Values estimated by a neural network for materials that may not exist.

Calculations on Mg$_7$Co$_3$Cu$_5$Ni$_7$Ir$_7$ [R3, no. 146] with ML-r2SCAN yield an elastic stiffness C44 of 66.8 GPa.

Calculations on Sr$_2$P$_2$TeO$_9$ [P-1, no. 2] with ML-r2SCAN yield an elastic stiffness C44 of 34.6 GPa.

With ML-r2SCAN, we obtain for Ba$_2$CuZn$_3$Ga$_4$ [P-4m2, no. 115] an elastic stiffness C44 of 34.6 GPa.

Calculations on ordered CrTe$_{0.5}$SeS$_{0.5}$ [P3m1, no. 156] with ML-r2SCAN+rVV10 yield an elastic stiffness C44 of 7.7 GPa.

With ML-r2SCAN, we obtain for Y$_3$Ti$_3$SiSb$_3$Se$_8$ [R-3m, no. 166] an elastic stiffness C44 of 21.5 GPa.

With ML-r2SCAN+rVV10, we obtain for Mn$_2$TiSe$_6$ [P2$_1$/c, no. 14] an elastic stiffness C44 of 15.3 GPa.

With ML-r2SCAN, we obtain for Zr$_8$Ti$_4$FeRu [Cmcm, no. 63] an elastic stiffness C44 of 38.1 GPa.

With ML-r2SCAN, we obtain for FeCoP$_2$ [P2$_1$/m, no. 11] an elastic stiffness C44 of 141.7 GPa.

With ML-r2SCAN+rVV10, we obtain for La6ZnTe3C2 [C2/m] an elastic stiffness C44 of 38.1 GPa.

Calculations on La$_5$SnSi$_2$ [I4/mcm, no. 140] with ML-r2SCAN yield an elastic stiffness C44 of 28.1 GPa.

With ML-r2SCAN, we obtain for Ga3Co11W [I4/mmm] an elastic stiffness C44 of 125.4 GPa.

With ML-r2SCAN, we obtain for Ti5MoIn4 [P4/mmm] an elastic stiffness C44 of 71.4 GPa.